1. junction between K₀.₅Na₀.₅Ta₀.₅Nb₀.₅O₃ and PbTiO₃ on La₀.₅Y₀.₅ScO₃(001): an ML model of a dielectric-dependent hybrid + spin-orbit coupling (remark: this method failed a lab check) barrier height for holes going from K₀.₅Na₀.₅Ta₀.₅Nb₀.₅O₃ to PbTiO₃ -1.1 eV
2. junction between Y₀.₅Bi₀.₅GaO₃ and SrSn₀.₇₅Ti₀.₂₅O₃ on PbZr₀.₂₅Ti₀.₇₅O₃(001): an ML model of a dielectric-dependent hybrid + spin-orbit coupling (remark: this method failed a lab check) barrier height for holes going from Y₀.₅Bi₀.₅GaO₃ to SrSn₀.₇₅Ti₀.₂₅O₃ 1.3 eV
3. junction between PbZr₀.₇₅Ge₀.₂₅O₃ and SrTiO₃ on La₀.₅Bi₀.₅ScO₃(001): an ML model of a dielectric-dependent hybrid + spin-orbit coupling (remark: this method failed a lab check) barrier height for holes going from PbZr₀.₇₅Ge₀.₂₅O₃ to SrTiO₃ 0.5 eV
4. BiSc0.5Lu0.5O3/LaAl0.5Lu0.5O3 on K0.5Ag0.5Ta0.75Sb0.25O3(001): an ML model of a dielectric-dependent hybrid + spin-orbit coupling (remark: this method failed a lab check) barrier height for holes going from BiSc₀.₅Lu₀.₅O₃ to LaAl₀.₅Lu₀.₅O₃ 0.7 eV
5. junction between Sr₀.₅Pb₀.₅ZrO₃ and K₀.₅Na₀.₅SbO₃ on BiLuO₃(001): an ML model of a dielectric-dependent hybrid + spin-orbit coupling (remark: this method failed a lab check) barrier height for holes going from Sr₀.₅Pb₀.₅ZrO₃ to K₀.₅Na₀.₅SbO₃ 1.1 eV
6. junction between CaZrO₃ and La₀.₅Y₀.₅ScO₃ on Ca₀.₅Pb₀.₅SnO₃(001): an ML model of a dielectric-dependent hybrid + spin-orbit coupling (remark: this method failed a lab check) barrier height for holes going from CaZrO₃ to La₀.₅Y₀.₅ScO₃ -0.6 eV
7. junction between β-Al₀.₇₅In₀.₂₅GaO₃ and β-Al₁.₅In₀.₂₅Ga₀.₂₅O₃ on β-Al₁.₅Ga₀.₅O₃(−201): an ML model of a dielectric-dependent hybrid + spin-orbit coupling (remark: this method failed a lab check) barrier height for holes going from β-Al₀.₇₅In₀.₂₅GaO₃ to β-Al₁.₅In₀.₂₅Ga₀.₂₅O₃ 0.2 eV
8. junction between Na₀.₅Ag₀.₅Ta₀.₅Nb₀.₅O₃ and SrTiO₃ on KTaO₃(001): an ML model of a dielectric-dependent hybrid + spin-orbit coupling (remark: this method failed a lab check) barrier height for holes going from Na₀.₅Ag₀.₅Ta₀.₅Nb₀.₅O₃ to SrTiO₃ 0.2 eV
9. junction between BaZr₀.₅Ti₀.₅O₃ and SrSnO₃ on GdScO₃(001): an ML model of a dielectric-dependent hybrid + spin-orbit coupling (remark: this method failed a lab check) barrier height for holes going from BaZr₀.₅Ti₀.₅O₃ to SrSnO₃ 0.6 eV
10. SrHfO3/SrSnO3 on BaZr0.75Sn0.25O3(001): an ML model of a dielectric-dependent hybrid + spin-orbit coupling (remark: this method failed a lab check) barrier height for holes going from SrHfO₃ to SrSnO₃ 0.1 eV
11. junction between Ca₀.₅Pb₀.₅SnO₃ and SrTiO₃ on Ba₀.₅Ca₀.₅HfO₃(001): an ML model of a dielectric-dependent hybrid + spin-orbit coupling (remark: this method failed a lab check) barrier height for holes going from Ca₀.₅Pb₀.₅SnO₃ to SrTiO₃ 0.2 eV
12. junction between SrHf₀.₇₅Ti₀.₂₅O₃ and K₀.₅Ag₀.₅TaO₃ on KTaO₃(001): an ML model of a dielectric-dependent hybrid + spin-orbit coupling (remark: this method failed a lab check) barrier height for holes going from SrHf₀.₇₅Ti₀.₂₅O₃ to K₀.₅Ag₀.₅TaO₃ -0.4 eV
13. junction between PbHfO₃ and Ca₀.₅Pb₀.₅Sn₀.₅Ti₀.₅O₃ on Sr₀.₅Pb₀.₅SnO₃(001): an ML model of a dielectric-dependent hybrid + spin-orbit coupling (remark: this method failed a lab check) barrier height for holes going from PbHfO₃ to Ca₀.₅Pb₀.₅Sn₀.₅Ti₀.₅O₃ -0.1 eV
14. junction between β-Al₀.₂₅In₀.₅Ga₁.₂₅O₃ and β-AlGaO₃ on β-Al₀.₂₅Ga₁.₇₅O₃(010): an ML model of a dielectric-dependent hybrid + spin-orbit coupling (remark: this method failed a lab check) barrier height for holes going from β-Al₀.₂₅In₀.₅Ga₁.₂₅O₃ to β-AlGaO₃ 0.2 eV
15. PbSnO3/Ba0.5Ca0.5Zr0.25Hf0.75O3 on KNbO3(001): an ML model of a dielectric-dependent hybrid + spin-orbit coupling (remark: this method failed a lab check) barrier height for holes going from PbSnO₃ to Ba₀.₅Ca₀.₅Zr₀.₂₅Hf₀.₇₅O₃ 0.9 eV
16. junction between NaTaO₃ and La₀.₅Bi₀.₅Al₀.₂₅Sc₀.₇₅O₃ on KTaO₃(001): an ML model of a dielectric-dependent hybrid + spin-orbit coupling (remark: this method failed a lab check) barrier height for holes going from NaTaO₃ to La₀.₅Bi₀.₅Al₀.₂₅Sc₀.₇₅O₃ -0.8 eV